{"formula": "Y5Cl9F6", "sg": "P32, no. 145", "case": "Cl vacancy hopping, ion charge: -1, path: the easiest", "xc": "ML-r2SCAN on a learned potential's paths", "migration barrier [eV]": 0.46}